- (110) tetragonal In$_4$Ru$_5$V surface [P4/mmm]: ML-r2SCAN DFT-r2SCAN adsorption energy of atomic nitrogen -1.2 eV
- cubic NiNb [Im$\bar{3}$m]: ML-r2SCAN E$_{form}$ -0.1 eV per atom
- (110) orthorhombic NbTi$_3$C$_4$ surface [Cmmm]: ML-r2SCAN surface energy γ 3.5 J m-2
- monoclinic In$_2$Ag$_2$Se$_3$S [C2], substitutional Sr impurity at the Ag site, optimal growth conditions for forming the defect: ML-r2SCAN+rVV10 with HSE06 band edges (remark: further charges may be stable) ΔH$_f$ (E$_F$ = E$_{VBM}$ + E$_g$/2) 1.1 eV
- amorphous Si60Te40: ML-r2SCAN with HSE06's shift (remark: a learned potential made the glass; this method failed a lab check) estimated Tauc band gap 1.1 eV
- (110) cubic PdAlK$_2$O$_6$ surface [Fm$\bar{3}$m]: ML-r2SCAN WF 6.0 eV
- a-Ga$_{14}$Ge$_{31}$Se$_{35}$Te$_{20}$: ML-r2SCAN (remark: a learned potential made the glass) ε$_s$ 19
- monoclinic AmRaF$_5$ [C2/c]: ML-HSE06 estimated energy gap 4.0 eV
- Co13Pt3 [Imm2]: ML-r2SCAN E$_{form}$ 0.0 eV per atom
- orthorhombic Li$_3$Bi$_2$AsPd$_7$ [Cmmm]: ML-r2SCAN room-temperature resistivity 31 μΩ·cm
- monolayer MoS$_2$ on a Ta$_2$Se electrode: ML-r2SCAN+rVV10 rigid work of separation 0.4 J m-2
- (40$\bar{1}$) monoclinic Al$_4$Be$_2$Ac$_3$ surface [C2/m]: ML-r2SCAN+rVV10 surface energy γ 1.1 J m-2
- monoclinic PtOS [C2/m], calculated at 300 K: ML-r2SCAN+rVV10 k$_L$ (no isotope scattering) 77 W/m·K
- orthorhombic FeCrLi$_2$Si$_2$O$_8$ [Imma], neutral O vacancy, O-rich growth conditions: ML-r2SCAN energy of formation 5.0 eV
- CaAl$_2$ on CdTe(001): ML-r2SCAN specific interfacial energy -0.5 J m-2
- Ga$_{0.125}$Al$_{0.875}$As–AlAs$_{0.375}$P$_{0.5625}$Sb$_{0.0625}$ heterointerface grown on InP$_{0.8125}$Sb$_{0.1875}$(001): ML-HSE06 with spin–orbit coupling (remark: this method failed a lab check) barrier height for holes going from Al$_{0.875}$Ga$_{0.125}$As to AlAs$_{0.375}$P$_{0.5625}$Sb$_{0.0625}$ 0.0 eV
- tetragonal Sn$_{12}$EuNa$_{10}$ [I$\bar{4}$m2]: ML-r2SCAN average electron effective mass 0.5 m₀
- tetragonal AlBe$_2$CuS$_4$ [I$\bar{4}$2m], temperature: 300: ML-r2SCAN isotopically pure average lattice thermal conductivity at room temperature (r2SCAN, BTE) 19 W/m·K
- triclinic Rb$_4$GeO$_4$ [P$\bar{1}$]: ML-r2SCAN total (electronic + ionic) dielectric constant 8
- monolayer PtSe$_2$ on a Zn(10$\bar{1}$0) electrode: ML-r2SCAN+rVV10 rigid work of separation 0.5 J m-2
- orthorhombic Rh$_6$Zr$_5$Mg [Immm], Zr/Rh site exchange, charge: 0: ML-r2SCAN formation energy of a close antisite pair 1.5 eV
- a-TiYO$_x$N$_y$ (Ti:Y = 82:18, O:N = 68:32): ML-r2SCAN with HSE06's shift (remark: a learned potential made the glass; this method failed a lab check) estimated Tauc band gap 3.2 eV
- triclinic Co$_6$Ta$_3$Y$_3$Si$_{37}$C [P$\bar{1}$]: ML-r2SCAN E$_{form}$ -0.2 eV per atom
- F in Ag at 550 K: ML-r2SCAN free energy of solute segregation to grain boundaries -0.6 eV